## MgWO4(−111) with a NiAl(110) overlayer
ML-r²SCAN+rVV10 with HSE06 band edges results
n-type barrier height: 0.67 eV

## Ag(111) on LiCl(001) (rock salt structure)
ML-r²SCAN+rVV10 with HSE06 band edges results
n-type barrier height: 3.91 eV

## tetragonal SrMoO4(001)/cubic SrCl2(111) heterostructure, lattice match 3
ML-r²SCAN+rVV10 with HSE06 band edges results
VBM of SrMoO4 relative to SrCl2: -0.60 eV

## trigonal SrNdCu3 (#164)
ML-DFT (r2SCAN) results
bulk modulus K: 41.9 GPa

## SrHfO3(001) with a Cr(110) overlayer
ML-r²SCAN+rVV10 with HSE06 band edges results
n-type barrier height: 1.26 eV

## pyrite-type PtAs2(110)/β-W(100) interface, lattice match 2
ML-r²SCAN+rVV10 results
remark: this method failed a lab check
work of separation: 3.83 J/m²

## interface of AlP0.125As0.875 with In0.5625Al0.4375As0.9375P0.0625 (substrate: InP(001))
ML-HSE06+SOC results
remark: this method failed a lab check
CBM of In0.5625Al0.4375As0.9375P0.0625 relative to AlAs0.875P0.125: -0.09 eV

## triclinic Cr3Si4O12 (#1)
ML-r²SCAN+U+rVV10 results
G: 45.4 GPa

## rhombohedral Hg3Ag2S4 (#166)
ML-DFT (r2SCAN) results
electronic part of the relative permittivity at the r²SCAN level: 8.3

## triclinic Ni3TiO5 (#1), at 300 K
ML-r²SCAN+U results
monoisotopic lattice thermal conductivity: 9.9 W/(m·K)

## hexagonal Ni4B3C5 (#187)
ML-DFT (r2SCAN) results
plasma energy ħω_p (r2SCAN): 3.71 eV

## orthorhombic LaMg2Ag (#63)
ML-DFT (r2SCAN) results
electron-phonon resistivity at 300 K: 48 μΩ·cm

## tetragonal Ti2FeHg2 (#139)
ML-DFT (r2SCAN) results
bulk modulus K: 100 GPa

## amorphous Hf0.6Sc0.4O1.8/SiGe interface
ML-r²SCAN with hybrid band edges results
remark: a learned potential made the glass; this method failed a lab check
conduction band offset (CBO, barrier for electrons): 2.05 eV

## CrMoO4 (P21/c), at 300 K
ML-r²SCAN+U results
monoisotopic lattice thermal conductivity: 22.8 W/(m·K)

## HfAsSe (Immm)
ML-DFT (r2SCAN) results
estimated electronic band gap: 0.00 eV